A fitted model's guesses for materials that may not exist (not first-principles results).

ML-r2SCAN+rVV10 run on AgSn2Se4 (100) (#227) finished: electron work function = 4.95 eV
ML-r2SCAN with HSE06 band edges run on orthorhombic lithium thioindate, V_In defect (remark: further charges may be stable) finished: ε(+/0) − E_v = 1.41 eV
ML-r2SCAN+rVV10 with HSE06 band edges run on YMg (100)/GeSe (100) contact (remark: this method failed a lab check) finished: Φ_Bn = 0.31 eV
ML-DD-RSH-CAM run on Ba2BN2F (#62), V_N defect (remark: further charges may be stable) finished: ε(0/−) − E_v = 4.36 eV
ML-r²SCAN run on amorphous Ga70Ti30 oxide (remark: a learned potential made the glass) finished: ΔE_form = -2.50 eV atom⁻¹
ML-r²SCAN run on TiZr3O8 (#71), V_Ti^{0} defect, Ti-rich growth conditions finished: formation energy = 15.27 eV
ML-r²SCAN run on Sr2AlSbO5 (#33), temp. 300 K finished: lattice thermal conductivity κ_pure of isotopically pure material = 1.81 W/(m·K)
ML-r²SCAN run on Au6GaAl (#139) finished: estimated band gap = 0.00 eV
ML-r²SCAN run on amorphous SiO2/HfO2 with a mixed-oxide dipole layer (50% Ho, 50% Lu) (remark: a learned potential made the glass; this method failed a lab check; the HfO2 is largely crystalline) finished: V_th shift = -0.287 V
ML-r2SCAN+rVV10 run on Nb2GeTe4 (2L) (remark: this method failed a lab check) finished: work of separation W_sep = 0.328 J/m^2
ML-r2SCAN with HSE06 band edges run on Pd2As/ZnO (0001) metal-semiconductor junction (remark: this method failed a lab check) finished: Φ_Bn = 0.02 eV
ML-GGA-PBEsol run on ScAlTiO5 (P-1) finished: shear modulus μ = 84 GPa
ML-r2SCAN+rVV10 run on CrNb2Te6 (Cm) finished: K_0 = 33.3 GPa
ML-r²SCAN run on CaTi2SnO6 (P-1) finished: shear modulus μ = 41.6 GPa
ML-r2SCAN+rVV10 run on C10H8Cl3NO3S (P21) finished: effective mass of electrons = 7.3 m_e
ML-r2SCAN+rVV10 with HSE06 band edges run on single-layer WS2 in contact with Ru (0001) (remark: this method failed a lab check) finished: Φ_Bn = 0.78 eV